Estimates, from a fitted model

# ML-estimated bandgap [electron volts]; ML-estimated thermal conductivity k [W/m·K]
NaCr₃F₁₀ is 3.9 2.22
Cd₀.₉Zn₀.₁SiN₂ is 3.2 9.9
ZnCl0.2Br1.8 is 5.1 1.08
RbSn₀.₅₄Ge₀.₄₆Br₃ is 2.1 0.437
SnZr₀.₄₈Ti₀.₅₂Se₃ is 0.73 0.77
Zn₄KSb₃ is 0.39 2.31
PdNa₂N₂ is 1.1 5.2
Sr₀.₀₆Ba₀.₉₄ZnF₄ is 7.4 1.47